Task: estimate the ML-DD-RSH-CAM result for a silicon-on-aluminum substitution (Si_Al) in Al2Te3 (aluminum telluride) (space group C2/m) (remark: further charges may be stable).
Answer: donor level (+/0) above Ev 1.2 eV

Q: What does ML-r2SCAN+rVV10 with HSE06 band edges give for In(001) (I4/mmm)/NaLuS2(0001) (R-3m) (remark: this method failed a lab check)?
A: The n-type barrier height is 1.9 eV.

Task: estimate the ML-hybrid DFT (HSE06) result for an interstitial hydrogen atom (H_i) in α-CuAlCl4 (remark: further charges may be stable).
Answer: acceptor level (0/-) above Ev 2.1 eV

Task: estimate the ML-r2SCAN+rVV10 result for bilayer CdHBr (remark: this method failed a lab check).
Answer: W_sep 0.22 J m-2

Q: What does ML-r2SCAN+rVV10 give for CuInSeS (space group Pmm2)?
A: The predicted energy band gap is 0.1 eV.

Q: What does ML-DFT (r2SCAN) give for Cd3(PO4)2 (space group R-3m) (at 300 K)?
A: The isotopically pure κph is 1.8 W m-1 K-1.

Q: What does ML-DFT (r2SCAN) give for crystalline OsRu deposited on a-ZrO2 (remark: a learned potential made the glass; this method failed a lab check)?
A: The effective work function is 4.6 eV.

Q: What does ML-r2SCAN, quasi-harmonic to first order give for Ti3In (space group Fm-3m)?
A: The average linear CTE at room temperature (r2SCAN) is 10 ×10⁻⁶ K⁻¹.

Q: What does ML-DFT (r2SCAN) give for glassy Si0.56Ti0.38Y0.06O1.384N0.39 (remark: a learned potential made the glass)?
A: The predicted electronic gap counting tail states is 2.2 eV.

Task: estimate the ML model of a dielectric-dependent hybrid + SOC result for LaAlO3/LaScO3 on SrTiO3(001) (remark: this method failed a lab check).
Answer: barrier height for electrons going from LaAlO3 to LaScO3 0.8 eV

Task: estimate the ML-HSE06 + SOC result for the interface of InxGa1−xSb (x = 0.1875) with InxAl1−xSb (x = 0.375), coherently strained to (110)-oriented MgTe (remark: this method failed a lab check).
Answer: barrier height for electrons going from In0.1875Ga0.8125Sb to In0.375Al0.625Sb 0.8 eV

Q: What does ML-DFT (r2SCAN) give for Ga5SnPt2Au4 (space group P42/mcm)?
A: The plasma frequency is 6.1 eV.

Task: estimate the ML-DFT (r2SCAN) result for intermetallic Mg6Mn4Al4Co (space group P4/mmm).
Answer: E_f -0.1 eV atom⁻¹

Q: What does ML-r2SCAN+U give for a (0 1 1)-oriented surface of Mg2As2O7 (space group P21/c)?
A: The IP is 7.9 eV.

Task: estimate the ML-DFT (r2SCAN) result for ScHgN4 (scandium mercury nitride) (space group Pm-3m).
Answer: K0 96 GPa

Task: estimate the ML-hybrid DFT (HSE06) result for YInI2ClF (space group Pca21).
Answer: predicted energy band gap 3.1 eV

Q: What does ML-r2SCAN+rVV10 give for glassy C91Ni4Mo5 (mass density 2.418 g cm⁻³) (remark: a learned potential made the glass)?
A: The Young's modulus E is 308 GPa.

Task: estimate the ML-HSE06 + SOC result for the interface of Hg0.5625Zn0.4375S0.9375Se0.0625 with Hg0.3125Zn0.6875S0.9375Se0.0625, coherently strained to (001)-oriented GaAs (remark: this method failed a lab check).
Answer: barrier height for holes going from Hg0.5625Zn0.4375S0.9375Se0.0625 to Hg0.3125Zn0.6875S0.9375Se0.0625 0.1 eV

Q: What does ML-r2SCAN with HSE06's shift give for glassy Si0.7Zr0.3O1.405N0.396 (remark: a learned potential made the glass; this method failed a lab check)?
A: The predicted E_Tauc is 4.3 eV.

Task: estimate the ML-r2SCAN+rVV10 result for a Hf(0001) (P63/mmc)/VB(010) (Cmcm) stack, coincidence cell 2 (remark: this method failed a lab check).
Answer: ideal work of separation 4.8 J m-2

Task: estimate the ML-DFT (r2SCAN) result for CrGe3 (space group P6/mmm).
Answer: predicted energy band gap 0.0 eV

Q: What does ML-RPBE give for a (0 3 1)-oriented surface of Li4Fe3CrO8 (lithium iron chromium oxide) (space group C222)?
A: The H adsorption energy (RPBE) is -0.5 eV.

Task: estimate the ML-r2SCAN+rVV10 result for monolayer arsenene on Sn(101).
Answer: unrelaxed W_sep 0.4 J m-2

Task: estimate the ML-r2SCAN+rVV10 result for Os(0001) on Ta2O5(111) (B-type pentoxide structure) (remark: this method failed a lab check).
Answer: ideal work of separation 1.4 J m-2

Task: estimate the ML-r2SCAN+rVV10 with HSE06 band edges result for Y(0001) on NaCl(110) (rock salt structure).
Answer: n-type barrier height 1.1 eV

Q: What does ML-DFT (r2SCAN) give for Pd2Sb (palladium antimonide) (space group I4/mmm)?
A: The G is 25 GPa.

Task: estimate the ML-r2SCAN+rVV10 result for YTlCdGeTe6 (space group P1).
Answer: effective mass (holes) 0.6 m₀

Q: What does ML-r2SCAN+rVV10 with HSE06 band edges give for PrMg2(110) (Fd-3m)/Mg4Nb2O9(0001) (P-3c1) (remark: this method failed a lab check; 4f levels left out)?
A: The n-type barrier height is 0.5 eV.

Q: What does ML-r2SCAN+rVV10 give for La2Ge9Te10O2 (space group C2/m)?
A: The K0 is 36 GPa.

Task: estimate the ML-r2SCAN, from the Fermi surface result for Mg6Zn6Cu2B6Pd (space group Cmmm).
Answer: average plasma frequency 4.9 eV

Q: What does ML-hybrid DFT (HSE06) give for Sr3AcTi2O8 (space group Amm2)?
A: The predicted energy band gap is 0.1 eV.

Task: estimate the ML model of a learned potential result for glassy 56.8TiO2–37.9SiO2–5.3Sc2O3 (mol%).
Answer: mass density (ρ) 3.3 g/cm3